Surrogate-model predictions

3C-SiC, As on C's site next to interstitial Cr; ML-HSE06; charge-conserving binding energy for As_C(+1) + Cr_i(+2) → As_C–Cr_i(+3) -0.74 eV
Ge-I, Si on Ge's site next to interstitial Na; ML-HSE06; binding energy of the pair in charge state +1 -0.01 eV
zinc-blende GaAs (F-43m), complex of a vacant As site and an extra, interstitial Li atom; estimated HSE06; neutral-state association energy 1.51 eV
wurtzite GaN (P63mc), Ag_Ga-Ti_Ga complex; ML-predicted HSE06; pair binding energy for a Fermi level at the conduction band's bottom 0.84 eV
beta-Si3N4, complex of lithium replacing a silicon atom and a missing silicon atom; estimated HSE06; binding energy of the pair in charge state 0 2.22 eV
diamond, In_C substitutional defect in the first coordination shell of the Pd-on-C substitution; ML-HSE06; binding energy (positive if they attract) (In_C(0) + Pd_C(+1) → In_C–Pd_C(+1)) 4.2 eV
wurtzite ZnO, Cu_i-Na_i pair; ML-HSE06; binding energy (positive if they attract) (Cu_i(+2) + Na_i(+1) → Cu_i–Na_i(+3)) -0.81 eV
Cu2O (Pn-3m), C on O's site next to interstitial N; ML-estimated HSE06; binding energy of the pair in charge state 0 2.03 eV
cubic GaP, Cr interstitial directly beside the Te_P substitutional defect; ML-predicted HSE06; neutral-state association energy 0.56 eV
rutile SnO2, one Ga atom in place of a host O atom paired with Sb occupying one Sn site at nearest-neighbour distance; ML-estimated HSE06; energy lowering upon pairing, Ga_O(+3) + Sb_Sn(+1) → Ga_O–Sb_Sn(+4) -0.8 eV
CuAu-I ordered InGaAs2 (P-4m2), Al on In's site next to Sn on In's site, an ordered alloy; ML-predicted HSE06; reaction energy gain for Al_In(0) + Sn_In(+1) → Al_In–Sn_In(+1) -0.05 eV
HfZrO4 (Pc), carbon on the hafnium site paired with tungsten on the hafnium site, an ordered alloy; surrogate HSE06; fixed-charge binding energy (q = -4) 0.74 eV
diamond cubic Si, complex of N in place of one Si atom and a Si interstitial; ML-HSE06; pair binding energy (N_Si(0) + Si_i(+1) → N_Si–Si_i(+1)) 3.59 eV
monoclinic HfO2 (P21/c), Be on Hf's site next to interstitial Li; ML-estimated HSE06; binding energy (positive if they attract) (Fermi level at the conduction band's bottom) 1.27 eV
C-type Y2O3, Ge on the Y site next to Na on the Y site; surrogate HSE06; complex binding energy with E_F at the conduction band's bottom -1.14 eV
α-Al2O3, extra, interstitial chromium atom beside an As_O substitution; ML-estimated HSE06; binding energy of the neutral pair 3.02 eV
ZrSiO4 (I41/amd), Sn_Zr-Ni_i pair; ML-estimated HSE06; binding energy for all-neutral constituents 0.58 eV
zinc-blende SiGe (F-43m), 1NN complex of Sn on the Ge sublattice with one Au atom in place of a host Ge atom, an ordered alloy; surrogate HSE06; binding energy (positive if they attract) (Au_Ge(-2) + Sn_Ge(0) → Au_Ge–Sn_Ge(-2)) 0.07 eV
zinc-blende ZnSe, complex of a single Zn vacancy and Al occupying one Zn site at nearest-neighbour separation; ML-estimated HSE06; binding energy (positive if they attract) (Al_Zn(+1) + v_Zn(0) → Al_Zn–v_Zn(+1)) 0.3 eV
tetragonal SrTiO3 (I4/mcm), substitutional Mg on the Ti site and Si occupying one Ti site side by side; ML-estimated HSE06; energy lowering upon pairing, Mg_Ti(-2) + Si_Ti(0) → Mg_Ti–Si_Ti(-2) 0.02 eV
hexagonal La2O3, first-neighbour pair formed by the N_O substitutional defect and Li substituting for La; surrogate HSE06; binding energy of the -2 complex 0.14 eV
monoclinic ZrO2, Cl on O's site next to Lu on Zr's site; ML-estimated HSE06; binding energy of the complex formed via Cl_O(0) + Lu_Zr(-1) → Cl_O–Lu_Zr(-1) 0.39 eV
tetragonal SnO, strontium in place of one tin atom next to interstitial manganese; ML-HSE06; binding energy for E_F pinned at the valence band's top 0.14 eV
quartz-type GeO2, Ga at a site normally held by O as a nearest neighbour of a single Se atom replacing O; ML-HSE06; binding energy (positive if they attract) (between neutral defects) 1.09 eV
β-Ga2O3, Be on the Ga sublattice and Y substituting for Ga side by side; ML-HSE06; charge-conserving binding energy for Be_Ga(+1) + Y_Ga(0) → Be_Ga–Y_Ga(+1) 0.45 eV
crystalline InGaZnO4, with Ga and Zn ordered in rows, Br in place of one O atom beside Al substituting for In; surrogate HSE06; charge-neutral pair binding energy 0.38 eV
quartz (SiO2) (P3221), Ge on Si's site next to interstitial Cu; estimated HSE06; binding energy (positive if they attract) (Fermi level at mid-gap) 0.1 eV
wurtzite AlN, Fe_Al-N_i complex; ML-HSE06; pair binding energy at total charge -1 0.95 eV
zinc-blende ZnS (F-43m), Cl_S-Cr_i pair; estimated HSE06; Fermi-level-dependent binding energy at mid-gap -0.29 eV
bixbyite In2O3, interstitial Ni atom and Sc on the In sublattice side by side; surrogate HSE06; E_B (neutral) 0.21 eV
GaSb-I, beryllium atom at an interstitial site beside substitutional scandium on the gallium sublattice; estimated HSE06; binding energy of the pair in charge state +2 0.18 eV
orthorhombic Si2N2O, vacancy on the Si sublattice in the first coordination shell of Sb occupying one Si site; surrogate HSE06; fixed-charge binding energy for Sb_Si(+1) + v_Si(-2) → Sb_Si–v_Si(-1) 2.59 eV